| Formula | Space group | Case | Theory | Remark | Result |
|---|---|---|---|---|---|
| triclinic Al2CuSi2Ag2 | #1 | - | ML-r²SCAN | - | intrinsic resistivity at 300 K 15 micro-ohm cm |
| Y2TaAl2AtHO11 | P1 | - | ML-r²SCAN | - | m_e* 4 m_e |
| tetragonal Ca2LaCBi | #123 | Ca hopping between interstitial positions, path: the easiest | ML-r2SCAN on a learned potential's paths | - | migration barrier E_m 0.5 eV |
| Tl3MnV2F9 | P-3m1 | - | ML-HSE06 | - | estimated band gap 2.4 eV |
| Sn(100)/monolayer MoSSe (S side down) contact | - | - | ML-r2SCAN+rVV10 | - | rigid work of separation 0.4 J m-2 |
| La3In7CoNi3 | Imm2 | - | ML-r²SCAN | - | estimated band gap 0.0 eV |
| monoclinic Sr2CaI6(10-1) surface | #12 | - | ML-r2SCAN+rVV10 | - | specific surface energy 0.2 J m-2 |
| Rh on β-Ga2O3(-201) | - | - | ML-r2SCAN with HSE06 band edges | this method failed a lab check | electron barrier height 1.1 eV |
| amorphous Zn59Sn21Ga20 oxide | - | - | ML-r²SCAN | a learned potential made the glass | static relative permittivity 13 |
| amorphous 69.5Al2O3-20.3HfO2-10.2SiO2 (mol%) | - | - | ML-r2SCAN+rVV10 | a learned potential made the glass | per-atom formation energy -3.3 eV atom⁻¹ |
| amorphous SiO2/HfO2 with an oxide layer of 75% V and 25% Pr | - | - | ML-r²SCAN | a learned potential made the glass; this method failed a lab check; the HfO2 is largely crystalline | V_t shift -0.30 V |
| monoclinic AgBO2 | #9 | Ag vacancy (V_{Ag}) diffusion, ion charge: 2, path: the easiest | ML-HSE06 on a learned potential's paths | - | migration barrier E_m 0.3 eV |
| tetragonal KInBrCl | #99 | - | ML-r2SCAN+rVV10 | - | formation enthalpy -1.5 eV atom⁻¹ |
| Zr3Cu4Si2 contact on SiGe(001) | - | - | ML-r²SCAN | - | interface energy 0.6 J m-2 |
| orthorhombic Nb7Sn | #69 | - | ML-r²SCAN | - | intrinsic resistivity at 300 K 69 micro-ohm cm |
| rhombohedral Pr2GeS(0001) surface | #166 | - | ML-r²SCAN | - | specific surface energy 1.2 J m-2 |